Throughout this document, values are a machine-learned model's estimates of what the named functional would produce, not calculations or measurements. Some random noise has been added.

In the case of a layer of Bi(0001) on a substrate of corundum-structured Al<sub>2</sub>O<sub>3</sub>(0001) with 12.4 atoms/nm² of boron sandwiched between them (remark: not checked against measurements), the impurity-modified work of separation from ML-DFT (r2SCAN) is 0.4 J/m².
Our ML-DFT (r2SCAN) estimate of the segregation energy (energy change on moving the dopant from inside the semiconductor to its most stable interface site) for the gallium-on-Si substitution at the interface between ZrNi<sub>3</sub> and Si(100) (remark: an idealized interface) is -0.84 eV.
System: tin at a site normally held by Ge located at the Ge(100)/Ca boundary (remark: an idealized interface); functional: ML-DFT (r2SCAN); interfacial segregation energy (energy at the preferred interface site, taking the semiconductor interior as zero): about -0.07 eV.
With ML-DFT (r2SCAN), the segregation energy per dopant atom for V<sub>3</sub>B<sub>2</sub> on Si(100) with the Pd_i defect at the interface (remark: an idealized interface) is -2.0 eV.
Note that the ML-hybrid DFT (HSE06) binding energy (positive if they attract) (between neutral defects) for a nearest-neighbor Ag_i–Ni_i pair in diamond-cubic germanium (Fd-3m, No. 227) is 0.4 eV.
As for the F–Sn complex (F_i–Sn_Ge) in Ge, the complex binding energy for neutral pair from neutral constituents (energy released on pairing) with ML-hybrid DFT (HSE06) comes out at 0.9 eV.
